# Values estimated by a neural network for possibly hypothetical materials (not simulated directly)

When germanium-antimony-tellurium glass (39 at.% Ge, 6 at.% Sb and 55 at.% Te) is calculated with ML-r2SCAN with HSE06's shift (remark: a learned potential made the glass; this method failed a lab check), the predicted Tauc band gap is 0.40 eV. When Zr$_{5}$TiIr$_{4}$Ru (space group P6$_{3}$/mmc, No. 194) is calculated with ML-r2SCAN, the formation energy per atom is -0.85 eV per atom. We ran ML-HSE06 on amorphous Ge28Sb3Se69 (remark: a learned potential made the glass) and found that its predicted electronic gap not counting tail states is 2.29 eV. We ran an ML model of a learned potential on amorphous Sb50Se50 and found that its density (d) is 5.38 g/cm³. When V$_{4}$Ni$_{2}$C(100) surface (space group Fd$\bar{3}$m, No. 227) is calculated with ML-RPBE, the E$_{ad}$ of H using RPBE is -0.80 eV. We ran ML-r2SCAN on La$_{2}$CuAl$_{7}$ (space group P4mm, No. 99) and found that its Drude plasma energy ħΩ_p is 2.72 eV. When CaNiPdP2 (space group I-4m2) is calculated with ML-r2SCAN, the shear modulus is 61 GPa. We ran ML-r2SCAN+rVV10 on Ti$_{23.6}$Nb$_{6.2}$Bi$_{3}$O$_{67.2}$ glass (remark: a learned potential made the glass) and found that its formation energy is -3.07 eV per atom. We ran ML-r2SCAN+rVV10 on the NiC$_{2}$N$_{2}$Se$_{2}$ homobilayer (remark: this method failed a lab check) and found that its interlayer separation energy is 0.231 J/m². When RbCuTeS$_{3}$ (space group Pmn2$_{1}$, No. 31) is calculated with ML-r2SCAN+rVV10, the compression modulus is 23.7 GPa. When Mn3Sn2PdIO12 (space group C2221) is calculated with ML-r2SCAN+U, the compression modulus is 165 GPa. When MoWC (space group P3m1, No. 156) is calculated with ML-r2SCAN, the shear modulus is 167 GPa.